# Approximate values from a learned model for real and hypothetical materials

Calculations on H in an interstitial position (H_i) in TiHfO4 in P2_12_12, No. 18 with an ML model of the study of a defect (r2SCAN, against HSE06's band edges) (remark: further charges may be stable) yield a defect's formation energy in mid-gap, under the growth that favours it of -0.19 eV.
Calculations on InBiSrBaO6 in Pc, No. 7 (calculated at 300 K) with ML-DFT-r2SCAN yield an isotopically pure lattice thermal conductivity of 2.40 W/(m K).
With ML-r2SCAN+rVV10, we obtain for amorphous Hf88La12 oxynitride with 39% N (remark: a learned potential made the glass) a formation energy of -2.93 eV/atom.
Calculations on amorphous Te0.61Al0.39O1.805 with ML-DFT-r2SCAN (remark: a learned potential made the glass) yield a formation energy of -2.04 eV/atom.
With ML-DFT-r2SCAN, we obtain for the Al_Ga–Ga_Al double antisite in AlGaP2 in R3m, No. 160 (charge: 0) an energy to exchange two nearby atoms of -0.04 eV.
With ML-r2SCAN+rVV10, we obtain for the 1L InSe/Ru(10-11) interface a unrelaxed work of separation of 3.56 J/m².
Calculations on Fm-3m Cu(111) on P-3c1 Mg4Ta2O9(0001) with ML-r2SCAN+rVV10 with HSE06 band edges (remark: this method failed a lab check) yield an electron barrier of 3.00 eV.
With ML-r2SCAN, quasi-harmonic to first order, we obtain for GaCuFe in P4/nmm, No. 129 a mean linear thermal expansion at 300 K by r2SCAN of 16.1 10⁻⁶/K.
With an ML model of the study of adsorption in HSE06 (starting from r2SCAN's structures), we obtain for the Co2Zr6As(001) surface in Pma2, No. 28 an adsorption energy of F by HSE06 of -2.93 eV.
With ML-r2SCAN+rVV10, we obtain for the SnScBa(107) surface in I4/mmm, No. 139 a work function of 2.93 eV.
Calculations on amorphous Ga0.04Si0.91N0.05 (ρ = 2.412 g/cm³) with ML-r2SCAN+rVV10 (remark: a learned potential made the glass) yield a Young's modulus of 122 GPa.
With ML-DFT-r2SCAN, we obtain for the U7TmSi12Ge12(10-1) surface in P-1, No. 2 a work function of 4.15 eV.
Calculations on MgNi4Hf in F-43m, No. 216 with ML-DFT-r2SCAN yield a plasma frequency of 3.31 eV.
With ML-r2SCAN+rVV10, we obtain for the (100) surface of Zn2Sn2As3P in C2 a surface energy of 0.87 J/m².
Calculations on the Co_Ge–Ge_Co double antisite in Co2Ge in Pnma, No. 62 (charge: 0) with ML-DFT-r2SCAN yield an energy to exchange two nearby atoms of 1.13 eV.
Calculations on the (116) surface of AlSe in I4/mmm with ML-DFT-r2SCAN yield a surface energy of 0.17 J/m².
Calculations on NpTl2VF6 in C2/m with ML-DFT-r2SCAN yield a hole mass of 22.0 m_e.
With ML-r2SCAN+rVV10 with HSE06 band edges, we obtain for the trigonal Ag2BaS2(0001)/B3 BeTe(100) interface a valence offset (film less substrate) of -1.28 eV.
Calculations on the GaN–Sr0.8Y0.2O1.1 interface with ML-r2SCAN with hybrid band edges (remark: a learned potential made the glass; this method failed a lab check) yield an electron barrier of 1.14 eV.
Calculations on the Nb_Fe–Fe_Nb double antisite in Al3FeNbSc in R3m, No. 160 (charge: 0) with ML-DFT-r2SCAN yield an energy to exchange two nearby atoms of 0.96 eV.
With ML-r2SCAN+rVV10, we obtain for a two-layer RbTe slab (remark: this method failed a lab check) a work of separation of 0.261 J/m².
Calculations on the Ni2GeO4(001) surface in I4_1/amd, No. 141 (from the bulk band edges) with ML-DFT-r2SCAN yield an ionization potential of 7.21 eV.
With ML-DFT-r2SCAN, we obtain for Rh2SrSe4 in Pmmn, No. 59 an energy of formation of -0.98 eV per atom.
With ML-r2SCAN+rVV10 with HSE06 band edges, we obtain for the cubic ZnS(110)/cubic BaSnO3(100) interface a valence offset (film less substrate) of 1.22 eV.